Surrogate-model predictions for known or invented materials (not calculations)

1. Ra₅TeSe₄ (I4/m, no. 87): ML-r²SCAN and r²SCAN+rVV10 electronic permittivity 4.81
2. RaO2 (Immm): ML-DFT-r2SCAN electronic permittivity 3.36
3. Tm₂Ag₈SnHgSe₁₀ (C2, no. 5): ML-r²SCAN and r²SCAN+rVV10 electronic permittivity 9.0
4. Mg4Cd2Si9Se2S7 (R3m): ML-r²SCAN and r²SCAN+rVV10 electronic permittivity 6.84
5. Sr3Lu2O6 (C2/c): ML-DFT-r2SCAN electronic permittivity by r2SCAN 3.65
6. lanthanum neodymium gallium oxide LaNd₃Ga₄O₁₂ (Pm, no. 6): ML-DFT-HSE06 electronic permittivity 4.23
7. neodymium tantalum sulfide Nd₃TaS₇ (C222₁, no. 20): ML-DFT-HSE06 electronic permittivity 7.36
8. Na₄Gd₂₁Ag₃P₃Cl₄₄ (R3̄, no. 148): ML-DFT-HSE06 electronic permittivity 4.76